Surrogate-model predictions for possibly hypothetical materials

formula & space group & theory & predicted band gap [eV] \\
\hline
Rb₂VSeS₂ & No. 12 & ML-r2SCAN+rVV10 & 0.8 \\